Surrogate-model predictions

{"formula": "P6/mmm YB2(10-11) on P4/nmm ZrS(001)", "xc": "estimated r2SCAN+rVV10", "work of separation per unit area [J/m2]": 1.37}
{"formula": "fcc Cu(111) on a tetragonal SnF₄(001) substrate", "xc": "estimated r2SCAN+rVV10", "remark": "this method failed a lab check: work of separation", "work of separation per unit area [J/m2]": 0.51}
{"formula": "rhombohedral KNdTe₂(0001) on a rhombohedral KLaTe₂(0001) substrate", "xc": "estimated r2SCAN+rVV10", "work of separation per unit area [J/m2]": 0.91}
{"formula": "cubic MgAg(100) on a rhombohedral As(0001) substrate", "xc": "estimated r2SCAN+rVV10", "work of separation per unit area [J/m2]": 0.9}